Surrogate-model predictions

{"compound": "hexagonal CdSe(10-10) on a monoclinic XeF3(10-1) substrate", "method": "ML-predicted r²SCAN+rVV10", "interfacial work of separation [J/m^2]": 0.36}
{"compound": "tetragonal NbP(101) on a tetragonal AgAlS2(101) substrate", "method": "ML-predicted r²SCAN+rVV10", "remark": "this method failed a lab check: work of separation", "interfacial work of separation [J/m^2]": 1.81}
{"compound": "P-3m1 Ag2F(01-11) on I-42d CdGeAs2(101)", "method": "ML-predicted r²SCAN+rVV10", "remark": "this method failed a lab check: work of separation", "interfacial work of separation [J/m^2]": 0.81}
{"compound": "cubic Co(110) on a cubic Pt(111) substrate", "method": "ML-predicted r²SCAN+rVV10", "interfacial work of separation [J/m^2]": 4.79}
{"compound": "CuZn(110) on an Al-terminated Nb2AlC(0001) (211 MAX type) substrate", "method": "ML-predicted r²SCAN+rVV10", "remark": "this method has passed no lab check, and failed one on pairs that react", "interfacial work of separation [J/m^2]": 2.92}
{"compound": "hexagonal Pr(0001) on a hexagonal ZnS(10-10) [4H polytype] substrate", "method": "ML-predicted r²SCAN+rVV10", "remark": "this method failed a lab check: work of separation", "interfacial work of separation [J/m^2]": 1.91}
{"compound": "P63/mmc Zr(0001) on P2/c ZnWO4(110)", "method": "ML-predicted r²SCAN+rVV10", "remark": "this method failed a lab check: work of separation", "interfacial work of separation [J/m^2]": 3.6}
{"compound": "cubic ScS(100) on a cubic Nb3Pt(100) substrate", "method": "ML-predicted r²SCAN+rVV10", "interfacial work of separation [J/m^2]": 2.35}
{"compound": "cubic Mg2Sn(110) on a tetragonal CdSnP2(110) substrate", "method": "ML-predicted r²SCAN+rVV10", "interfacial work of separation [J/m^2]": 1.15}
{"compound": "hexagonal HfB2(10-11) on a cubic ScAl3(100) substrate", "method": "ML-predicted r²SCAN+rVV10", "interfacial work of separation [J/m^2]": 3.14}
{"compound": "cubic Cu(110) on a tetragonal MnF2(110) substrate", "method": "ML-predicted r²SCAN+rVV10", "remark": "this method failed a lab check: work of separation", "interfacial work of separation [J/m^2]": 0.79}
{"compound": "Ir(111) on a WO2(111) (tugarinovite type) substrate", "method": "ML-predicted r²SCAN+rVV10", "remark": "this method has passed no lab check, and failed one on pairs that react", "interfacial work of separation [J/m^2]": 2.59}
{"compound": "tetragonal Zr2Si(101) on a tetragonal TiAl3(112) substrate", "method": "ML-predicted r²SCAN+rVV10", "interfacial work of separation [J/m^2]": 2.94}
{"compound": "Mo(110) on N-ended Ti3AlN(001) (antiperovskite structure)", "method": "ML-predicted r²SCAN+rVV10", "remark": "this method has passed no lab check, and failed one on pairs that react", "interfacial work of separation [J/m^2]": 3.8}
{"compound": "orthorhombic Ni2Ge(001) on an orthorhombic ZrO2(100) substrate", "method": "ML-predicted r²SCAN+rVV10", "remark": "this method failed a lab check: work of separation", "interfacial work of separation [J/m^2]": 1.52}
{"compound": "I4/mmm WSi2(110) on Pnma HfSi(001)", "method": "ML-predicted r²SCAN+rVV10", "interfacial work of separation [J/m^2]": 3.15}
{"compound": "P4/mmm FeNi(001) on I4/m Hf5Te4(100)", "method": "ML-predicted r²SCAN+rVV10", "interfacial work of separation [J/m^2]": 1.59}
{"compound": "cubic Ba3SnO(100) on an orthorhombic Ru5Si3(110) substrate", "method": "ML-predicted r²SCAN+rVV10", "interfacial work of separation [J/m^2]": 2.24}
{"compound": "cubic TmMg(110) on an orthorhombic LaGaO3(100) substrate", "method": "ML-predicted r²SCAN+rVV10", "remark": "this method failed a lab check: work of separation", "interfacial work of separation [J/m^2]": 2.69}
{"compound": "orthorhombic RuB2(110) on a cubic LaPt2(100) substrate", "method": "ML-predicted r²SCAN+rVV10", "interfacial work of separation [J/m^2]": 3.15}
{"compound": "rhombohedral Zr3O(11-23) on a tetragonal Zr3GeO8(101) substrate", "method": "ML-predicted r²SCAN+rVV10", "remark": "this method failed a lab check: work of separation", "interfacial work of separation [J/m^2]": 3.09}
{"compound": "Mo(110) on a ReO3(110) (rhenium trioxide type) substrate", "method": "ML-predicted r²SCAN+rVV10", "remark": "this method has passed no lab check, and failed one on pairs that react", "interfacial work of separation [J/m^2]": 2.47}
{"compound": "cubic Ba3SnO(100) on a tetragonal BaSrTi2O6(110) [perovskite (100)] substrate", "method": "ML-predicted r²SCAN+rVV10", "remark": "this method failed a lab check: work of separation", "interfacial work of separation [J/m^2]": 2.74}
{"compound": "tetragonal Pd4Se(100) on a monoclinic Ca3WO6(10-1) substrate", "method": "ML-predicted r²SCAN+rVV10", "remark": "this method failed a lab check: work of separation", "interfacial work of separation [J/m^2]": 1.3}
{"compound": "tetragonal HfO2(101) on a tetragonal La2O2Te(101) substrate", "method": "ML-predicted r²SCAN+rVV10", "interfacial work of separation [J/m^2]": 0.76}
{"compound": "cubic PdAs2(110) on a tetragonal Ti5Se4(100) substrate", "method": "ML-predicted r²SCAN+rVV10", "interfacial work of separation [J/m^2]": 1.09}
{"compound": "hexagonal Sc5Si3(10-10) on a cubic ZnAl2O4(110) substrate", "method": "ML-predicted r²SCAN+rVV10", "remark": "this method failed a lab check: work of separation", "interfacial work of separation [J/m^2]": 2.48}
{"compound": "rhombohedral RbHoS2(10-14) on an orthorhombic BaZnOS(010) substrate", "method": "ML-predicted r²SCAN+rVV10", "interfacial work of separation [J/m^2]": 0.51}
{"compound": "trigonal Ta2C(0001) on a tetragonal SrTiN2(001) substrate", "method": "ML-predicted r²SCAN+rVV10", "remark": "this method failed a lab check: work of separation", "interfacial work of separation [J/m^2]": 1.23}
{"compound": "C2/m Ni3Sn4(001) on Pnnm Pd2B(101)", "method": "ML-predicted r²SCAN+rVV10", "interfacial work of separation [J/m^2]": 2.43}
{"compound": "Fm-3m Th(100) on Fm-3m ScSb(100)", "method": "ML-predicted r²SCAN+rVV10", "interfacial work of separation [J/m^2]": 1.6}
{"compound": "Fm-3m HfC(100) on Cmcm HfGe2(010)", "method": "ML-predicted r²SCAN+rVV10", "interfacial work of separation [J/m^2]": 2.31}